ML-r2SCAN+rVV10 gives the RbLaSe<sub>2</sub>(10-11) [R-3m]/InGaAs<sub>2</sub>(100) [P-4m2] [zincblende (110)] interface (remark: this method failed a lab check) a work of separation of 0.42 J m-2. ML-r2SCAN+rVV10 predicts that P3221 SiO2(10-10) on Pbcn MgTe2O5(010) (remark: this method failed a lab check) has a work of separation of 2.40 J m-2. ML-r2SCAN+rVV10 gives P63/mmc Dy(10-10) on Fddd TiSi2(010) (remark: this method failed a lab check) a work of separation of 2.93 J m-2. ML-r2SCAN+rVV10 predicts that the SrNiF<sub>6</sub>(10-10) [R-3m]/lithium peroxide (0001) [P6<sub>3</sub>/mmc] interface (remark: this method failed a lab check) has a work of separation of 1.18 J m-2. ML-r2SCAN+rVV10 gives the aluminum(111) [Fm-3m]/InGaSb<sub>2</sub>(100) [P-4m2] [zincblende (110)] interface (remark: this method failed a lab check) a work of separation of 0.86 J m-2. ML-r2SCAN+rVV10 gives the SiGe(110) [F-43m]/zinc metagermanate (0001) [R-3] interface (remark: this method failed a lab check) a work of separation of 0.78 J m-2. ML-r2SCAN+rVV10 gives the Ti<sub>8</sub>C<sub>5</sub>(01-12) [R-3m]/copper(I) iodide (110) [F-43m] interface (remark: this method failed a lab check) a work of separation of 1.40 J m-2. ML-r2SCAN+rVV10 predicts that the calcium titanate (010) [Pnma]/calcium orthostannate (010) [Pbam] interface, fit 3 (remark: this method failed a lab check) has a work of separation of 2.06 J m-2.